ML estimates.

| Formula | Symmetry | Case | Method | Remark | Result |
|---|---|---|---|---|---|
| Pa2Si2O9 | Pmmn, no. 59 | (001) facet | an ML model of the study of adsorption in HSE06+D4 (starting from r²SCAN's structures) | - | energy of adsorption of hydrogen from D4-corrected HSE06 0.3 eV |
| NaTlGa2Te4 | P4/mcc, no. 124 | - | ML-r²SCAN and r²SCAN+rVV10 | - | ε(0) 26 |
| amorphous Si33.6Ba2.9O50.1N13.3 | - | - | ML-r²SCAN+rVV10 | a learned potential made the glass | elastic modulus (E) 87 GPa |
| amorphous BN:H (68 at.% B, 27 at.% N and 5 at.% H, density 2.889 g/cm³) | - | - | ML-r²SCAN+rVV10 | a learned potential made the glass | elastic modulus (E) 518 GPa |
| La2Sn5 on β-Ga2O3(001) | - | - | ML-r²SCAN with HSE06 band edges | this method failed a lab check | n-type barrier height 0.1 eV |
| amorphous Si80W16Ca4 oxide | - | - | ML-r²SCAN+rVV10 | a learned potential made the glass | energy of formation ΔEf -2.8 eV atom⁻¹ |
| nickel-aluminum-germanium glass (78 at.% Ni, 8 at.% Al and 14 at.% Ge) | - | - | ML-r2SCAN meta-GGA | a learned potential made the glass | energy of formation ΔEf -0.2 eV atom⁻¹ |
| CaCe2Se4 | I-42d, no. 122 | (001) facet | ML-r²SCAN+rVV10 | - | surface energy γ 0.8 J/m^2 |
| Tl3PaV2Se6 | C2/m, no. 12 | - | ML-r2SCAN meta-GGA | - | r2SCAN-calculated ε_inf 10 |
| film of TiN(001) on Pd-terminated PdCoO2(0001) | - | - | ML-r²SCAN+rVV10 | this method failed a lab check | interfacial work of separation 3.5 J/m^2 |
| amorphous Zr23.6Ta8.3O68.1 | - | - | ML-r²SCAN with HSE06's shift | a learned potential made the glass; this method failed a lab check | estimated optical band gap (Tauc) 4.9 eV |
| TaMn2S3 | P4/mmm, no. 123 | - | ML-r²SCAN+rVV10 | - | formation energy from the elements -0.9 eV atom⁻¹ |
| GaNb4Se4 | I4/m, no. 87 | (001) facet | ML-RPBE | - | RPBE adsorption energy of S -0.7 eV |
| film of Ga(010) on LaScO3(010) | - | - | ML-r²SCAN+rVV10 with HSE06 band edges | - | n-type barrier height 2.6 eV |
| Mn2(TeO3)3 | P212121 | - | ML-r²SCAN, averaged at 300 K, over all directions | - | mean hole effective mass mh* 9 m_0 |
| KAl(SO4)2 (potassium aluminum sulfate) | C2/m, no. 12 | - | ML-r2SCAN meta-GGA | - | estimated bandgap energy 6.6 eV |
| Sr2ScUO6 | P2_1/c, no. 14 | - | ML-r²SCAN+U and HSE06 | - | ε(0) 19 |
| Zn2Ag15IrPdS14 | F-43m, no. 216 | - | ML-r²SCAN+rVV10 | - | compression modulus 72 GPa |
| Tl2Mo2TeO9 | C2/c, no. 15 | Mo vacancy hopping, ion charge: 2, path: the easiest | ML-r²SCAN on a learned potential's paths | - | E_mig 2.0 eV |
| Li4Cu2AsP | Pmn21 | - | ML-r2SCAN meta-GGA | - | effective hole mass 0.4 m_0 |
| In0.25Al0.625Ga0.125Sb/In0.0625Al0.9375As on InAs0.5625P0.4375(110) | - | - | ML-HSE06 with spin–orbit coupling | this method failed a lab check | conduction band offset Ec(In0.0625Al0.9375As) − Ec(In0.25Al0.625Ga0.125Sb) -0.2 eV |
| Rb3V(PO4)2 | P-3m1, no. 164 | - | ML-r²SCAN+U | - | rigidity modulus 38 GPa |
| Hf3Ge2 | R-3m, no. 166 | (0001) facet | ML-r2SCAN meta-GGA | - | surface energy γ 1.8 J/m^2 |
| La2B2SnSi | P63mc | - | ML-r2SCAN meta-GGA | - | rigidity modulus 62 GPa |